# Surrogate-model predictions for possibly hypothetical materials

ML-r2SCAN+rVV10 with HSE06 band edges run on Pb(001) on top of SnO2-ended cubic perovskite-structured BaSnO3(001) finished: n-type Schottky barrier = -0.2 eV
ML-r2SCAN+rVV10 with HSE06 band edges run on Cu3Au(111) on YF3(001) (β-YF3 structure) finished: n-type Schottky barrier = 4.6 eV